Machine-learning estimates, not calculations

crystal & functional & remark & interfacial work of separation [J m-2] \\
\hline
Hf$_{3}$Ge$_{2}$ (100) (P4/mbm)/CuAu (101) (P4/mmm) junction & ML-predicted r2SCAN+rVV10 & - & 3.09 \\
LaZn (100) (Pm$\bar{3}$m)/V$_{3}$Ge (100) (Pm$\bar{3}$n) junction & ML-predicted r2SCAN+rVV10 & - & 2.95 \\
P63/mcm Zr5Al3C(10-11) on I4/mmm Th2N2Te(103) & ML-predicted r2SCAN+rVV10 & this method failed a lab check: work of separation & 1.92 \\
W$_{5}$Si$_{3}$ (101) (W5Si3 structure) with a Be (0001) overlayer & ML-predicted r2SCAN+rVV10 & this method has passed no lab check, and failed one on pairs that react & 3.36 \\
Li (110) (Im$\bar{3}$m)/ScNiBi (110) (F$\bar{4}$3m) junction & ML-predicted r2SCAN+rVV10 & this method failed a lab check: work of separation & 1.43 \\
Zr$_{3}$Te (110) (I$\bar{4}$)/Si (110) (Fd$\bar{3}$m) junction & ML-predicted r2SCAN+rVV10 & this method failed a lab check: work of separation & 4.24 \\
Mo (111) (Im$\bar{3}$m)/CaF$_{2}$ (111) (Fm$\bar{3}$m) junction & ML-predicted r2SCAN+rVV10 & this method failed a lab check: work of separation & 0.73 \\
TaMoN (001) (P4/nmm)/Co$_{2}$FeAl (111) (Fm$\bar{3}$m) junction & ML-predicted r2SCAN+rVV10 & - & 2.48 \\